These calculated values have been blurred a little, so none is exact

At the approximate HSE06 level, the first-neighbour pair formed by one B atom in place of a host Si atom and C on the Si sublattice in 4H-SiC (P63mc) shows a binding energy of the pair in charge state 0 of 0.97 eV.

At the approximate HSE06 level, the La_Hf-V_O pair in monoclinic HfO2 shows a reaction energy gain for La_Hf(0) + v_O(+2) → La_Hf–v_O(+2) of 0.61 eV.

According to approximate HSE06, the Mn-on-Ga substitution with F on the N sublattice as its nearest neighbour in wurtzite GaN has an energy gain upon F_N(+2) + Mn_Ga(-1) → F_N–Mn_Ga(+1) of 1.24 eV.

At the approximate HSE06 level, Ge replacing a Si atom next to an extra, interstitial Na atom in Si-I shows a pair binding energy for a Fermi level at mid-gap of 0.07 eV.

According to approximate HSE06, carbon at a silicon site next to a Cu_i interstitial in α-quartz SiO2 (remark: C_Si–Cu_i can rearrange into a lower defect) has a binding energy (positive if they attract) (C_Si(0) + Cu_i(+2) → C_Si–Cu_i(+2)) of 0.76 eV.

At the approximate HSE06 level, a nearest-neighbor pair of an extra, interstitial H atom and Ga replacing an Al atom in α-Al2O3 (remark: some electrons of Ga_Al–H_i(-2) may be the host's own) shows a binding energy associated with Ga_Al(-1) + H_i(-1) → Ga_Al–H_i(-2) of 0.27 eV.

At the approximate HSE06 level, a complex of oxygen replacing a nitrogen atom and titanium in place of one aluminum atom in wurtzite AlN (P63mc) shows a binding energy with pair and constituents neutral of 1.36 eV.